Machine-learning estimates.

ML-DFT (r2SCAN) run on amorphous La31B30Al21Si18 oxynitride with 44% N (remark: a learned potential made the glass) finished: ε(0) = 13.8
ML-r²SCAN+rVV10 with HSE06 band edges run on W(110) on BaO(001) (rock salt structure) finished: Φ_Bn = 0.45 eV
ML-r²SCAN+rVV10 run on Mo4Nb2Se10S5 [Fddd], temp. 300 K finished: isotopically pure lattice thermal conductivity = 13.4 W/m·K
ML-DFT (r2SCAN) run on melt-quenched amorphous Ge48Te26Se26 (at.%) (remark: a learned potential made the glass) finished: ε(0) = 26.0
ML-DFT (r2SCAN) run on amorphous Si70Zr16Al14 oxide (remark: a learned potential made the glass) finished: ε(0) = 5.59
ML-r²SCAN+rVV10 run on Y4SbPTe2 [P2/m], P_Sb + Sb_P antisite pair, charge: 0 finished: swap energy ΔE_swap for two nearby atoms = 0.05 eV
ML-RPBE run on Ac4SbS3 (112) surface [I4/mmm] finished: energy of oxygen adsorption with the revised Perdew–Burke–Ernzerhof (RPBE) functional = -1.57 eV
ML-DFT (r2SCAN) run on Ta-Nb-Tc compound Ta4NbTc3 [Pmmm] finished: shear modulus G = 119 GPa
ML-r²SCAN+D3 run on amorphous Sb16Ge5Si3As76 (remark: a learned potential made the glass) finished: formation energy E_f = 0.00 eV/atom
an ML model of a learned potential run on melt-quenched amorphous (La2O3)0.277(SiO2)0.54(Ta2O5)0.182 finished: mass density ρ_m = 5.41 g cm⁻³
ML-DFT (r2SCAN) run on Li7NbN4 [P42/nmc] finished: m_e* = 1.04 m_0
ML-r²SCAN+rVV10 with HSE06 band edges run on monolayer WSSe (Se side down) on Ta(110) (remark: this method failed a lab check) finished: Φ_Bn = 0.94 eV
ML-DFT (r2SCAN) run on melt-quenched amorphous Si53N47 (2.627 g/cc) (remark: a learned potential made the glass) finished: ε(0) = 10.0
ML-r²SCAN+rVV10 run on tetragonal CdZnTe2(100) [zincblende (110)] deposited on tetragonal Cu2ZnSnS4(100) (remark: this method failed a lab check) finished: work of separation per unit area = 0.75 J/m2
ML-r²SCAN+rVV10 run on C6H4BrClO [P21/c] finished: shear modulus G = 5.9 GPa
an ML model of a dielectric-dependent hybrid + SOC run on β-Al0.75Ga1.25O3/β-Al0.75In0.5Ga0.75O3 on a (001) β-Al0.75In0.5Ga0.75O3 substrate (remark: this method failed a lab check) finished: valence band offset ΔE_v (positive if lower in β-Al0.75In0.5Ga0.75O3) = -0.05 eV
ML-DFT (r2SCAN) run on Mg-Al-Au compound MgAl2Au [Fm-3m], Au_Mg + Mg_Au antisite pair, charge: 0 finished: swap energy ΔE_swap for two nearby atoms = 0.60 eV
ML-DFT (r2SCAN) run on Zn2Cd2KAs2P [R-3m] finished: m_e* = 0.086 m_0
ML-r²SCAN+rVV10 run on potassium protactinium thallium telluride (K3Pa8Tl21Te32) [P213] finished: effective mass of a hole (m*_h) = 2.49 m_0
ML-DFT (r2SCAN) run on barium lithium hafnium nitride (BaLi6HfN4) [R3m], (10-14) facet finished: VBM depth below vacuum = 2.40 eV
ML-r²SCAN+rVV10 run on amorphous Al70Hf19Lu11 oxide (remark: a learned potential made the glass) finished: E = 148 GPa
ML-DFT (r2SCAN) run on W-Fe-Pd compound W2FePd [P4/mmm] finished: bare plasma frequency ω_pl = 5.06 eV
ML-DFT (r2SCAN) run on a-Co76Al13Zr11 (at.%) (remark: a learned potential made the glass) finished: ΔE_f = -0.07 eV/atom
ML-DFT (r2SCAN) run on sodium zinc rhodium fluoride (NaZnRhF6) [P42nm] finished: effective mass of a hole (m*_h) = 18.9 m_0